Estimates for ideal, clean interfaces

- WB₂(101̄2) (P6₃/mmc) with a TiSe₂(0001) (P3̄m1) overlayer: ML-r2SCAN+rVV10 work of separation 1.1 J m-2
- Sb₂Te₂Se(0001) (R3̄m) with a TiSi₂(010) (Fddd) overlayer: ML-r2SCAN+rVV10 (remark: this method failed a lab check: work of separation) work of separation 0.69 J m-2
- CdTe(111)B (F4̄3m) with a SrPd₅(0001) (P6/mmm) overlayer: ML-r2SCAN+rVV10 (remark: this method failed a lab check: work of separation) work of separation 1.81 J m-2
- MgMoN₂(0001) (P6₃/mmc) with a WC(101̄0) (P6̄m2) overlayer: ML-r2SCAN+rVV10 (remark: this method failed a lab check: work of separation) work of separation 2.62 J m-2
- ZnP₂(001) (P4₃2₁2) with a NbAs₂(201̄) (C2/m) overlayer: ML-r2SCAN+rVV10 (remark: this method failed a lab check: work of separation) work of separation 0.97 J m-2
- W(100) (Pm3̄n) with a ZrC(100) (Fm3̄m) overlayer: ML-r2SCAN+rVV10 work of separation 3.69 J m-2
- ZrTe₃(001) (P2₁/m) with an Y₂C₃(100) (I4̄3d) overlayer: ML-r2SCAN+rVV10 work of separation 1.43 J m-2
- SrCaGe(001) (Pnma) with an YCu₅(101̄0) (P6/mmm) overlayer: ML-r2SCAN+rVV10 (remark: this method failed a lab check: work of separation) work of separation 1.7 J m-2
- Pm-3m ScF3(110) on Pnma Sb2S3(100): ML-r2SCAN+rVV10 work of separation 0.45 J m-2
- ZrPtGe(001) (Pnma) with a Ti₂GaN(0001) (P6₃/mmc) overlayer: ML-r2SCAN+rVV10 work of separation 4.65 J m-2
- Ga₂O₃(100) (C2/m) with an AlB₂(101̄2) (P6/mmm) overlayer: ML-r2SCAN+rVV10 (remark: this method failed a lab check: work of separation) work of separation 1.14 J m-2
- CsICl₂(101̄1) (R3̄m) with an YZn(100) (Pm3̄m) overlayer: ML-r2SCAN+rVV10 (remark: this method failed a lab check: work of separation) work of separation 2.57 J m-2